ScAuSn(110) [F-43m] covered by GaN(11-20) [P6_3mc]
functional: ML-r²SCAN+rVV10 with HSE06 band edges
valence band offset ΔEv (positive if lower in ScAuSn): -2.3 eV

Cd2Si2AsP3 (space group C2), Ba incorporated on the Cd sublattice (Ba_Cd)
functional: ML-DFT-HSE06
remark: further charges may be stable
trap level Et − Ev (0/-1): 2.1 eV

amorphous Si50Ti41Al9 oxide
functional: ML-r²SCAN with HSE06's shift
remark: a learned potential made the glass; this method failed a lab check
predicted Tauc gap: 4.5 eV

AgMg2InSe4 (space group I-42m), F on Se's site
functional: ML-DD-RSH-CAM
remark: further charges may be stable
trap level Et − Ev (+1/0): 2.1 eV